Machine-learning estimates, not calculations

ML-predicted r2SCAN+rVV10 gives the P6$_{3}$/mmc zirconium (10$\bar{1}$0)/P6$_{3}$/mmc holmium (0001) interface a work of separation of 2.88 J/m².